Surrogate-model predictions

crystal & functional & remark & work of separation [J/m2] \\
\hline
ZrC (100) [Fm-3m]/MgTa2O6 (100) [P4_2/mnm] & surrogate r2SCAN+rVV10 & this method failed a lab check: work of separation & 0.76 \\
MgAg (100) [Pm-3m]/SrMg (110) [Pm-3m] & surrogate r2SCAN+rVV10 & - & 1.72 \\
Bi2Ir2O7 (100) [Fd-3m]/Cu6Sn5 (001) [C2/c] & surrogate r2SCAN+rVV10 & - & 1.55 \\
NaN3 (01-12) [R-3m]/Cu2CdGeSe4 (001) [I-42m] & surrogate r2SCAN+rVV10 & - & 0.31 \\
Pt (001)/SnO2 (110) (rutile structure) stack & surrogate r2SCAN+rVV10 & this method failed a lab check: a work of adhesion's change between two substrates & 1.73 \\
DyH2 (111) [Fm-3m]/SrAg5 (10-10) [P6/mmm] & surrogate r2SCAN+rVV10 & - & 1.55 \\
AlGaAs2 (100) [P-4m2] [zincblende (110)]/Ba2MgWO6 (111) [Fm-3m] & surrogate r2SCAN+rVV10 & - & 1.08 \\
BaAg2 (011) [Imma]/Nb5Ge3 (101) [I4/mcm] & surrogate r2SCAN+rVV10 & - & 1.69 \\
Al (111)/TaN (10−10) (tungsten carbide structure) stack & surrogate r2SCAN+rVV10 & this method has passed no lab check, and failed one on pairs that react & 1.79 \\
ZrO2 (001) [P4_2/nmc]/CaCd2P2 (0001) [P-3m1] & surrogate r2SCAN+rVV10 & - & 0.91 \\
NbRu (111) [P4/mmm]/ScGe (010) [Cmcm] & surrogate r2SCAN+rVV10 & - & 3.5 \\
FeRh (100) [Pm-3m]/Cu3Al (021) [Pmmn] & surrogate r2SCAN+rVV10 & - & 3.42 \\
TiW (111) [Fd-3m] [bcc (111)]/WSi2 (001) [I4/mmm] & surrogate r2SCAN+rVV10 & - & 4.72 \\
BaHI (001) [P4/nmm]/Cu2ZnGeS4 (001) [I-42m] & surrogate r2SCAN+rVV10 & - & 0.24 \\
Er2O2Se (0001) [P-3m1]/Bi4O7 (010) [P-1] & surrogate r2SCAN+rVV10 & - & 0.75 \\
CuTe (001) [Pmmn]/NbSb2 (10-1) [C2/m] & surrogate r2SCAN+rVV10 & - & 0.32 \\
W2C (010) [Pbcn]/ZnPtF6 (01-12) [R-3] & surrogate r2SCAN+rVV10 & this method failed a lab check: work of separation & 3.43 \\
Pt3Ge (211) [I4/mcm]/LaRh2 (111) [Fd-3m] & surrogate r2SCAN+rVV10 & - & 3.42 \\
Ru2Si (010) [Pnma]/ZrB12 (110) [Fm-3m] & surrogate r2SCAN+rVV10 & - & 4.93 \\
Fm-3m LaSb(100) on I4/mcm Nb5Si3(100) & surrogate r2SCAN+rVV10 & - & 2.12 \\
Fm-3m Cu(100) on R-3 MgPdF6(0001) & surrogate r2SCAN+rVV10 & this method failed a lab check: work of separation & 2.75 \\
TiB (101) [Pnma]/BaZrO3 (100) [Pm-3m] & surrogate r2SCAN+rVV10 & this method failed a lab check: work of separation & 2.31 \\
ZrW2 (110) [Fd-3m]/Y2BiO2 (001) [I4/mmm] & surrogate r2SCAN+rVV10 & - & 3.03 \\
SrIn2P2 (10-10) [P6_3/mmc]/AlInAs2 (100) [P-4m2] [zincblende (110)] & surrogate r2SCAN+rVV10 & - & 0.89 \\